Estimates, from a fitted model

compound | ML-estimated rigidity modulus [GPa]
Sn0.75Pb0.25: 15.6
BrCInTi3: 68
Co1.96Mn1.03Sn0.8585Zn0.1515: 77
Pt0.971Cu0.029: 67
CaTm2Be2As4: 48.1
Al6Ge4NiSi: 45.5
Br3Lu: 9.2
Ti3Si0.65Ge0.35C2: 136